Machine-learning estimates, not calculations

[surrogate r²SCAN+rVV10] P6/mmm SrAg5 (0001) on I4/mmm HfH2 (101): ideal work of separation = 1.86 J/m^2
[surrogate r²SCAN+rVV10] Im-3m Li (111) on Im-3m Na (110): ideal work of separation = 0.61 J/m^2
[surrogate r²SCAN+rVV10] Im-3m Nb (110) on R-3m Ba3P2O8 (01-15) (remark: this method failed a lab check: work of separation): ideal work of separation = 1.17 J/m^2
[surrogate r²SCAN+rVV10] Pm-3n Mo3Ga (111) on P6_3/m Nb3Se4 (11-20): ideal work of separation = 2.19 J/m^2
[surrogate r²SCAN+rVV10] R-3c NdAlO3 (11-20) on Pnma CaTiO3 (001): ideal work of separation = 2.75 J/m^2
[surrogate r²SCAN+rVV10] anti-rutile-type Ti2N (110) with a Pt (111) overlayer (remark: this method has passed no lab check, and failed one on pairs that react): ideal work of separation = 4.89 J/m^2
[surrogate r²SCAN+rVV10] Pa-3 PdAs2 (111) on Pm-3m LuPd (111): ideal work of separation = 3.6 J/m^2
[surrogate r²SCAN+rVV10] P-31m Ta2N (0001) on P6_3/mmc WS2 (0001) (remark: this method failed a lab check: work of separation): ideal work of separation = 2.21 J/m^2
[surrogate r²SCAN+rVV10] Imm2 Cu2SnTe3 (010) on C2/m TaSb2 (001): ideal work of separation = 1.57 J/m^2
[surrogate r²SCAN+rVV10] P-3m1 PtSe2 (0001) on P-6m2 TaN (10-11): ideal work of separation = 2.23 J/m^2
[surrogate r²SCAN+rVV10] P63/mmc WS2(0001) on P3121 B2O3(01-11): ideal work of separation = 0.23 J/m^2
[surrogate r²SCAN+rVV10] Pm-3m AuZn (100) on I4/mmm MoSi2 (110): ideal work of separation = 2.7 J/m^2
[surrogate r²SCAN+rVV10] Pm-3m BaNbO3 (100) on I4/mmm Pt2Si (101): ideal work of separation = 1.78 J/m^2
[surrogate r²SCAN+rVV10] Fd-3m YRh2 (110) on P2/c InNbO4 (110) (remark: this method failed a lab check: work of separation): ideal work of separation = 3.04 J/m^2
[surrogate r²SCAN+rVV10] Pm-3m Ca3SnO (110) on Pm-3m BaSnO3 (110): ideal work of separation = 1.54 J/m^2
[surrogate r²SCAN+rVV10] Rh(111) on NbSi2(0001) (C40 structure) (remark: this method has passed no lab check, and failed one on pairs that react): ideal work of separation = 5.01 J/m^2
[surrogate r²SCAN+rVV10] Pm-3m LaSn3 (110) on Im-3m Ta (100): ideal work of separation = 3.19 J/m^2
[surrogate r²SCAN+rVV10] TaN-terminated TaN (0001) (ε-TaN type) with a Be (0001) overlayer (remark: this method has passed no lab check, and failed one on pairs that react): ideal work of separation = 1.88 J/m^2
[surrogate r²SCAN+rVV10] I4/mmm La2BiO2 (103) on Fm-3m Yb (111): ideal work of separation = 1.37 J/m^2
[surrogate r²SCAN+rVV10] R-3m PtCoO2(0001) on Pnma Ni2Si(100): ideal work of separation = 5.33 J/m^2
[surrogate r²SCAN+rVV10] P4/nmm InBi (001) on P6_3/mmc InSe (0001) (remark: this method failed a lab check: work of separation): ideal work of separation = 0.24 J/m^2
[surrogate r²SCAN+rVV10] TiSi-terminated Mn5Si3-type Ti5Si3 (0001) with a Ni (111) overlayer (remark: this method has passed no lab check, and failed one on pairs that react): ideal work of separation = 4.3 J/m^2
[surrogate r²SCAN+rVV10] Pm-3m Ni3Si (110) on R-3m RbTmO2 (10-14) (remark: this method failed a lab check: work of separation): ideal work of separation = 1.82 J/m^2
[surrogate r²SCAN+rVV10] Pnma ZrPtGe (101) on I4/m Ti4O5 (101): ideal work of separation = 3.38 J/m^2
[surrogate r²SCAN+rVV10] P-3m1 Ti2O(0001) on P6/mmm LaCu2(10-10): ideal work of separation = 3.48 J/m^2
[surrogate r²SCAN+rVV10] Im-3m V(111) on P63/m Si3N4(10-10) (remark: this method failed a lab check: work of separation): ideal work of separation = 3.58 J/m^2
[surrogate r²SCAN+rVV10] R-3m NaHoS2 (0001) on P-3m1 CaMg2Sb2 (0001): ideal work of separation = 0.67 J/m^2
[surrogate r²SCAN+rVV10] Fm-3m BaF2 (110) on Pm-3m K3OI (110): ideal work of separation = 0.54 J/m^2
[surrogate r²SCAN+rVV10] I4/mmm MoSi2(001) on Pm-3m TmAu(110): ideal work of separation = 3.02 J/m^2
[surrogate r²SCAN+rVV10] P6_3/mmc Ti2AlC (0001) on P4/mmm NbIr (101): ideal work of separation = 4.76 J/m^2
[surrogate r²SCAN+rVV10] Pm-3m MgAu (110) on Fd-3m La2Hf2O7 (110) (remark: this method failed a lab check: work of separation): ideal work of separation = 0.87 J/m^2
[surrogate r²SCAN+rVV10] I4/mcm Ta2Ni (110) on R-3m Bi (01-12): ideal work of separation = 2.85 J/m^2